Estimates, from a fitted model

Columns: ML-estimated bandgap [eV]; ML-estimated coefficient of thermal conductivity [W/(m K)]
CsSi5BO12 | 7.7 2.4
In0.08Ga0.92N | 3.0 37
P21/c Sn2Mo0.4W0.6O5 | 2.4 1.7
Ni0.9Cu0.1Br2 | 2.3 2.2
Cs2HfAg2Te4 | 1.9 0.42
RbYS1.98O0.02 | 4.0 2.8
K0.94Na0.06AlTe2 | 2.5 1.0
P-3m1 Co0.5Fe0.5I2 | 3.6 1.3
SrSb2C2N6 | 3.0 2.6
Cs(TeO)2 | 2.0 1.1
EuBaSnSe4 | 1.8 0.8
AlPSe4 | 2.4 2.1
LiBiO3 | 2.4 4.6
NdMn0.1Cu0.9O2 | 2.8 2.6
tetragonal Lu0.66Dy0.34VO4 (I41/amd) | 3.6 6.6
K2Si(AuO2)2 | 3.0 1.3
AgBiS1.75Se0.25 | 0.9 0.31
Cd0.2In2.4Ag0.4Te3.98Se0.02 | 0.70 1.0
BaZr0.73Fe0.27O3 | 2.7 2.9
PbClI | 3.1 0.50
SnSiTe3 | 0.73 1.3
LaTb2HoV2O11 | 3.3 2.8
BaLi2Sn0.96Ge0.04Se4 | 2.2 1.4
AlAg5Se4 | 1.3 0.28